# A fitted model's guesses for real and hypothetical materials (not first-principles results)

Bi4Sb2TeS3 (C2/m) by ML-HSE06+D3 => predicted band gap E$_g$ 0.03 eV
Ba$_2$Hf$_2$TiPb$_{10}$O$_{18}$ (P$\bar{6}$) by ML-GW (G0W0 from r2SCAN) => predicted band gap E$_g$ 3.46 eV
RbSbUO$_6$ (Imma) by ML-HSE06 hybrid DFT => predicted band gap E$_g$ 3.55 eV
Rb$_2$PaI$_4$Br$_2$ (C2/m) by ML-HSE06 hybrid DFT => predicted band gap E$_g$ 3.11 eV
Mg4Sb2O (I4/mmm) by ML-HSE06 hybrid DFT => predicted band gap E$_g$ 1.05 eV
C6H6AgBiO4 (P21/c) by ML-HSE06 hybrid DFT => predicted band gap E$_g$ 3.88 eV
LuTa2Sb3O11 (R-3) by ML-HSE06 hybrid DFT => predicted band gap E$_g$ 4.09 eV
indium chromium selenide InCr$_3$Se$_3$ (P3m1) by ML-HSE06 hybrid DFT => predicted band gap E$_g$ 0.00 eV
bismuth ruthenium oxide BiRuO$_4$ (Pna2$_1$) by ML-HSE06 hybrid DFT => predicted band gap E$_g$ 1.43 eV
CsGeF$_4$·H$_2$O (C2/c) by ML-HSE06 hybrid DFT => predicted band gap E$_g$ 6.41 eV
NaSrCr4S8 (I4/mmm) by ML-HSE06 hybrid DFT => predicted band gap E$_g$ 0.00 eV
Tl$_2$AmP$_2$S$_7$ (R3c) by ML-GW (G0W0 from r2SCAN) => predicted band gap E$_g$ 1.65 eV